These calculated values have been blurred a little, so none is exact

When Al on Hf's site next to N on O's site in HfO2 (Pca21) is calculated with approximate HSE06, the (-1/+1) thermodynamic transition level below the conduction band edge is 3.48 eV.